These calculated values have been blurred a little, so none is exact

Calculations on Ni migration by the interstitial mechanism in Cu2O (Pn-3m) (cuprite, charge 0) with approximate HSE06 hybrid DFT (remark: At the highest saddle the closed shell isn't the lowest electronic state) yield a migration barrier for 3D diffusion of 0.55 eV. Calculations on interstitial Sn (Sn$_{i}$) diffusion in yttrium trifluoride (Pnma) (orthorhombic, q=+4) with approximate r2SCAN meta-GGA yield a ΔE$_m$ ([0 1 0] direction) of 1.35 eV. Calculations on interstitial Mo (Mo$_{i}$) diffusion in zinc(II) selenide (q=+3, unpaired electrons: 3) with approximate r2SCAN meta-GGA yield a migration barrier for 3D diffusion of 1.83 eV. Calculations on interstitial N (N$_{i}$) diffusion in lithium metatantalate (R3c) (rhombohedral, q=+3) with approximate HSE06 hybrid DFT yield a 2D migration barrier in the (0 0 1) plane of 0.99 eV. With approximate HSE06 hybrid DFT, we obtain for interstitial In (In$_{i}$) diffusion in gallia (C2/m) (β-phase, q=+3) (remark: In r2SCAN a form with the displaced host atom further from the guest, or the host further rearranged, lies up to 0.2 eV below the lowest compact form) a ΔE$_m$ ([0 1 0] direction) of 0.96 eV. Calculations on interstitial Al (Al$_{i}$) diffusion in hafnium dioxide (Pca2$_1$) (polar orthorhombic, q=+1) with approximate r2SCAN meta-GGA yield a ΔE$_m$ ([0 0 1] direction) of 2.43 eV. Calculations on vacancy-assisted diffusion of substitutional Sn on Mg sites in magnesia (q=0) with approximate r2SCAN meta-GGA yield a migration barrier for 3D diffusion of 3.12 eV. Calculations on Co migration by the interstitial mechanism in C (Fd-3m) (diamond-cubic, charge 0, unpaired electrons: 1) with approximate r2SCAN meta-GGA yield a migration barrier for 3D diffusion of 0.73 eV. Calculations on interstitial Sn (Sn$_{i}$) diffusion in cadmium(II) telluride (q=+2) with approximate r2SCAN meta-GGA yield a migration barrier for 3D diffusion of 0.82 eV.